Output of a DFT surrogate for real and hypothetical materials (not simulated directly).

When hexagonal Cr4GaC2S in P-6m2 is calculated with ML-r2SCAN meta-GGA, the formation energy from the elements is -0.21 eV per atom.